Machine-learning estimates for materials that may not exist (not simulated directly).

| Compound | Theory | Remark | Result |
|---|---|---|---|
| junction between In₀.₁₂₅Al₀.₈₇₅As₀.₂₅Sb₀.₇₅ and Al₀.₂₅Ga₀.₇₅As₀.₂₅Sb₀.₇₅, (001) orientation, at the in-plane lattice constant of InP | ML-HSE06+SOC | this method failed a lab check | CBM of Al₀.₂₅Ga₀.₇₅As₀.₂₅Sb₀.₇₅ relative to In₀.₁₂₅Al₀.₈₇₅As₀.₂₅Sb₀.₇₅ 0.00 eV |
| junction between Al₀.₆₈₇₅In₀.₃₁₂₅N and Al₀.₆₂₅In₀.₃₇₅N, (0001) orientation, at the in-plane lattice constant of Al₀.₁₈₇₅Ga₀.₈₁₂₅N | ML-HSE06+SOC | this method failed a lab check | CBM of In₀.₃₇₅Al₀.₆₂₅N relative to In₀.₃₁₂₅Al₀.₆₈₇₅N -0.18 eV |
| CdS0.8125Te0.1875/InP0.5Sb0.5 on InP(110) | ML-HSE06+SOC | this method failed a lab check | CBM of InP₀.₅Sb₀.₅ relative to CdS₀.₈₁₂₅Te₀.₁₈₇₅ 0.25 eV |
| junction between ZnTe and Mg₀.₈₁₂₅Cd₀.₁₈₇₅Se, (001) orientation, at the in-plane lattice constant of Zn₀.₂₅Cd₀.₇₅Se | ML-HSE06+SOC | this method failed a lab check | CBM of Cd₀.₁₈₇₅Mg₀.₈₁₂₅Se relative to ZnTe -0.63 eV |
| junction between In₀.₅₆₂₅Ga₀.₄₃₇₅As₀.₅₆₂₅P₀.₄₃₇₅ and GaP₀.₆₈₇₅As₀.₃₁₂₅, (001) orientation, at the in-plane lattice constant of InP | ML-HSE06+SOC | this method failed a lab check | CBM of GaAs₀.₃₁₂₅P₀.₆₈₇₅ relative to In₀.₅₆₂₅Ga₀.₄₃₇₅As₀.₅₆₂₅P₀.₄₃₇₅ 0.23 eV |
| junction between InSb₀.₀₆₂₅As₀.₉₃₇₅ and In₀.₆₈₇₅Al₀.₃₁₂₅As₀.₅₆₂₅Sb₀.₄₃₇₅, (001) orientation, at the in-plane lattice constant of InAs | ML-HSE06+SOC | this method failed a lab check | CBM of In₀.₆₈₇₅Al₀.₃₁₂₅As₀.₅₆₂₅Sb₀.₄₃₇₅ relative to InAs₀.₉₃₇₅Sb₀.₀₆₂₅ 0.62 eV |
| junction between Si₀.₄₃₇₅Ge₀.₅₃₁₂₅Sn₀.₀₃₁₂₅ and Al₀.₀₆₂₅Ga₀.₉₃₇₅As₀.₇₅P₀.₂₅, (110) orientation, at the in-plane lattice constant of Ge | ML-HSE06+SOC | this method failed a lab check | CBM of Al₀.₀₆₂₅Ga₀.₉₃₇₅As₀.₇₅P₀.₂₅ relative to Si₀.₄₃₇₅Ge₀.₅₃₁₂₅Sn₀.₀₃₁₂₅ 0.20 eV |
| Hg0.4375Cd0.5625S/AlAs0.5Sb0.5 on AlSb(001) | ML-HSE06+SOC | this method failed a lab check | CBM of AlAs₀.₅Sb₀.₅ relative to Hg₀.₄₃₇₅Cd₀.₅₆₂₅S 1.17 eV |